Surrogate-model predictions

## monoclinic HfO2, Li atom at an interstitial site beside a Fe atom occupying a Hf site
surrogate HSE06 results
pair binding energy for a Fermi level at the host's own trapped hole's level: 0.02 eV

## 4H-SiC, F_C-In_C complex
ML-estimated HSE06 results
charge-conserving binding energy for F_C(+3) + In_C(0) → F_C–In_C(+3): 1.24 eV

## w-AlN, one Na atom in place of a host Al atom and Y at a site normally held by Al side by side
surrogate HSE06 results
charge-conserving binding energy for Na_Al(0) + Y_Al(0) → Na_Al–Y_Al(0): 0.21 eV

## low quartz (SiO2), Sr on the Si sublattice adjacent to an interstitial C atom
ML-HSE06 results
pair binding energy at total charge 0: 3.72 eV